Estimated by a model fitted to DFT

Calculations on a SnTe(100)/BP(110) junction with ML-estimated r2SCAN+rVV10 yield an interfacial work of separation of 0.79 J/m². Calculations on a MgTe(11-20)/LaNbO4(010) junction with ML-estimated r2SCAN+rVV10 yield an interfacial work of separation of 0.83 J/m². With ML-estimated r2SCAN+rVV10, we obtain for Pt(111) deposited on PtCoO2(11−20) (delafossite type) (remark: this method has passed no lab check, and failed one on pairs that react) an interfacial work of separation of 2.46 J/m². With ML-estimated r2SCAN+rVV10, we obtain for Fd-3m YPt2(110) on Fm-3m PbTe(100) (remark: this method failed a lab check: work of separation) an interfacial work of separation of 1.41 J/m². With ML-estimated r2SCAN+rVV10, we obtain for a MgPdF6(11-20)/tetragonal PbTiO3(100) junction an interfacial work of separation of 1.02 J/m². Calculations on a TiSi2(010) (Cmcm)/Zr2Se(110) junction with ML-estimated r2SCAN+rVV10 yield an interfacial work of separation of 3.7 J/m². With ML-estimated r2SCAN+rVV10, we obtain for a Mg(0001)/ZnSiN2(010) junction (remark: this method failed a lab check: work of separation) an interfacial work of separation of 1.48 J/m². Calculations on a NiAl(110)/CaGeN2(110) junction with ML-estimated r2SCAN+rVV10 (remark: this method failed a lab check: work of separation) yield an interfacial work of separation of 1.47 J/m². With ML-estimated r2SCAN+rVV10, we obtain for an YOF(0001)/Y3TaO7(110) junction an interfacial work of separation of 1.64 J/m². With ML-estimated r2SCAN+rVV10, we obtain for a Co2FeSi(110)/CuAu3(110) junction an interfacial work of separation of 3.12 J/m². With ML-estimated r2SCAN+rVV10, we obtain for P21/m Ir4Si5(100) on I41/amd CaCrO4(100) (remark: this method failed a lab check: work of separation) an interfacial work of separation of 1.39 J/m². With ML-estimated r2SCAN+rVV10, we obtain for an InAs(110)/BiAlO3(11-20) junction an interfacial work of separation of 0.95 J/m². Calculations on Cc Cu2SnS3(010) on R-3m SrCN2(01-12) with ML-estimated r2SCAN+rVV10 yield an interfacial work of separation of 1.01 J/m². With ML-estimated r2SCAN+rVV10, we obtain for Fe(110) deposited on PtSi(011) (MnP type) (remark: this method has passed no lab check, and failed one on pairs that react) an interfacial work of separation of 3.36 J/m². With ML-estimated r2SCAN+rVV10, we obtain for Al(001) deposited on MgWO4(010) (wolframite type) (remark: this method failed a lab check: a work of adhesion's change between two substrates) an interfacial work of separation of 0.7 J/m². Calculations on a Ba2ZrO4(001)/KNdS2(0001) junction with ML-estimated r2SCAN+rVV10 yield an interfacial work of separation of 0.32 J/m². With ML-estimated r2SCAN+rVV10, we obtain for a Ta2Ni(101)/ScGe(001) junction an interfacial work of separation of 3.4 J/m². With ML-estimated r2SCAN+rVV10, we obtain for Pt(111) deposited on TaB(101) (CrB type) (remark: this method has passed no lab check, and failed one on pairs that react) an interfacial work of separation of 5.15 J/m². Calculations on a ScGe2(010)/LaSF(101) junction with ML-estimated r2SCAN+rVV10 (remark: this method failed a lab check: work of separation) yield an interfacial work of separation of 1.36 J/m². Calculations on a NbC(100)/TmTl(111) junction with ML-estimated r2SCAN+rVV10 yield an interfacial work of separation of 1.87 J/m². With ML-estimated r2SCAN+rVV10, we obtain for a Ta2B(211)/YMg(100) junction an interfacial work of separation of 3.06 J/m². Calculations on a CoPt(001)/NbTe2(20-1) junction with ML-estimated r2SCAN+rVV10 yield an interfacial work of separation of 1.64 J/m². With ML-estimated r2SCAN+rVV10, we obtain for P63/mmc Sr(0001) on Cmcm SnSe(010) (remark: this method failed a lab check: work of separation) an interfacial work of separation of 1.09 J/m². Calculations on Fm-3m Cu(100) on P4/mmm CuAu(001) with ML-estimated r2SCAN+rVV10 yield an interfacial work of separation of 3.45 J/m².